ML-r²SCAN+rVV10, quasi-harmonic to first order gives Cd16BiCo15 (space group I-43m) a mean linear thermal expansion at 300 K by r2SCAN of 15.8 10⁻⁶/K.